CdS–Cd₀.₆₂₅Mg₀.₃₇₅Se heterointerface on GaAs(001) | ML-HSE06 with spin–orbit coupling (remark: this method failed a lab check) | valence band offset of the first layer with respect to the second layer -0.45 eV
P63/mmc BN(0001) on F-43m ZnTe(110), fit 2 | ML-r2SCAN+rVV10 with HSE06 band edges | valence band offset of the film with respect to the substrate -1.41 eV
a-SiO₂/a-HfO₂ (oxide layer: 75% Ag + 25% Al) | ML-r²SCAN (remark: a learned potential made the glass; this method failed a lab check; the HfO2 is largely crystalline) | ΔVT -0.799 V
Pm-3m AuZn(110) on P42/n Zr3Si(110) | ML-r2SCAN+rVV10 (remark: this method failed a lab check) | ideal work of separation (W_sep) 3.54 J/m^2
BaAu₄Sn₆ (P-6m2), neutral point defect V(Ba), Ba-rich limit | ML-r²SCAN | energy of formation 3.12 eV
Sr6In2Sn3O4 (P4mm), In and Sr on each other's sites, charge: 0 | ML-r²SCAN | energy required to interchange two atoms on nearby lattice sites 2.99 eV
Ru2Se3S3O2F4 (P-1) | ML-HSE06 | high-frequency dielectric constant ε∞ 5.20
Fd-3m ZrMo2(110) on Fm-3m TiC(100) | ML-r2SCAN+rVV10 (remark: this method failed a lab check) | ideal work of separation (W_sep) 3.82 J/m^2
NbSe₂(0001) on top of LaBO₃(100) | ML-r2SCAN+rVV10 (remark: this method failed a lab check) | ideal work of separation (W_sep) 0.40 J/m^2
LaPd₅/3C-SiC(110) stack | ML-r²SCAN | interface energy per unit area 1.21 J/m^2
omega-hafnium, dilute Sb solute | ML-r²SCAN | enthalpy of solution from the pure element -0.82 eV
a-Cu₀.₀₄Ge₀.₃₄Se₀.₆₂ | ML-r²SCAN (remark: a learned potential made the glass) | low-frequency dielectric constant 10.5
amorphous Se72Sn17P11 oxide | ML-r2SCAN+rVV10 (remark: a learned potential made the glass) | formation energy per atom -1.34 eV/atom
Bi18.8Zr15.2Nb2.2O63.9 glass | ML-r2SCAN+rVV10 (remark: a learned potential made the glass) | formation energy per atom -2.49 eV/atom
TaMn₃ (11-20) surface (P3m1) | ML-r²SCAN | E_surf 2.28 J/m^2
film of Re(0001) on Al-ended Ti₂AlN(0001) | ML-r2SCAN+rVV10 (remark: this method failed a lab check) | separation work 4.34 J/m^2
BaLaMgTaO6 (Pc), Co on Mg's site | ML-r2SCAN with HSE06 band edges (remark: further charges may be stable) | (1-/0) level relative to the valence band maximum 4.46 eV
Si15.1Zr9.8Y5.3B4.9O65 glass | ML-r2SCAN+rVV10 (remark: a learned potential made the glass) | gravimetric density 3.62 g/cc
K₂LiRhH₆ (P-3m1) | ML-PBEsol | estimated bandgap energy 2.86 eV
FeLiZn (Pbcm) | ML-r²SCAN | Drude plasma frequency 3.91 eV
Sr₁₂Sc₃Ta₃SiO₂₆ (Imm2) | ML-r²SCAN | shear modulus of elasticity 74 GPa
Y₂BO₃N (0001) surface (P3m1), from the bulk band edges | ML-HSE06 | ionisation energy 6.21 eV
Pm-3m AuZn(110) on P42/mnm GeO2(110) | ML-r2SCAN+rVV10 with HSE06 band edges (remark: this method failed a lab check) | n-type SBH 0.41 eV
V5B12 (C2/m) | ML-r²SCAN | Drude plasma frequency 3.90 eV